Surrogate-model predictions for possibly hypothetical materials (not first-principles results).

LiNdZrO4 (Pnma); ML-r²SCAN; static dielectric constant: 21.2